Approximate values from a learned model for real and hypothetical materials (not first-principles results).

crystal & functional & remark & formation energy E$_f$ [eV per atom] \\
\hline
glassy SiO$_2$-ZrO$_2$-GeO$_2$ (28 mol% ZrO$_2$ and 19 mol% GeO$_2$, balance SiO$_2$) & ML-r2SCAN+rVV10 & a learned potential made the glass & -2.89 \\
amorphous Ge89Zr11 oxide & ML-r2SCAN+rVV10 & a learned potential made the glass & -1.89 \\
amorphous Si62Al29La9 oxynitride with 47% N & ML-r2SCAN+rVV10 & a learned potential made the glass & -2.17 \\
glassy N$_{48}$B$_{46}$Cu$_6$ (ρ = 2.116 g/cm³) & ML-r2SCAN+rVV10 & a learned potential made the glass & -0.85 \\
glassy SiO$_2$-Al$_2$O$_3$-HfO$_2$-P$_2$O$_5$ (27.7 mol% HfO$_2$, 18.9 mol% Al$_2$O$_3$ and 6.9 mol% P$_2$O$_5$, balance SiO$_2$) & ML-r2SCAN+rVV10 & a learned potential made the glass & -3.12 \\
amorphous Si87O13 at 2.358 g/cm³ & ML-r2SCAN+rVV10 & a learned potential made the glass & -0.26 \\
glassy Sc$_2$O$_3$/Y$_2$O$_3$-doped SiO$_2$ (17.1 mol% Sc$_2$O$_3$ and 4.9 mol% Y$_2$O$_3$) & ML-r2SCAN+rVV10 & a learned potential made the glass & -3.24 \\
glassy P$_{52}$H$_{27}$Nb$_{15}$N$_6$ (ρ = 2.799 g/cm³) & ML-r2SCAN+rVV10 & a learned potential made the glass & -0.03 \\
glassy Al$_2$O$_3$-Bi$_2$O$_3$-ZrO$_2$ (32.8 mol% Al$_2$O$_3$ and 31.1 mol% Bi$_2$O$_3$, balance ZrO$_2$) & ML-r2SCAN+rVV10 & a learned potential made the glass & -2.61 \\
glassy As$_{41}$S$_{41}$B$_{12}$Sb$_6$ & ML-r2SCAN+rVV10 & a learned potential made the glass & -0.17 \\
glassy B$_2$O$_3$-SiO$_2$-Al$_2$O$_3$ (30.9 mol% B$_2$O$_3$ and 12.9 mol% Al$_2$O$_3$, balance SiO$_2$) & ML-r2SCAN+rVV10 & a learned potential made the glass & -2.80 \\
glassy Te$_{75}$Se$_{16}$In$_9$ & ML-r2SCAN+rVV10 & a learned potential made the glass & -0.01 \\